compound  space group  theory  net magnetic moment [μB per atom]
iridium titanium boride (Ir5Ti3B2)  R-3m  ML-r2SCAN  0.001
GeS2  P42/mnm  ML-r2SCAN  0.000
AgCu2Ga4TiTe8  P-1  ML-rev-vdW-DF2  0.001
strontium calcium tin antimonide (SrCaSn2Sb4)  Pmc21  ML-r2SCAN  0.000
HgTe2O  R3m  ML-rev-vdW-DF2  0.000
HfAlN  P42/mcm  ML-vdW-DF3-opt2  0.000
SnMgAsP  Cc  ML-r2SCAN  0.000
NaY2Ni4  P-1  ML-r2SCAN  0.002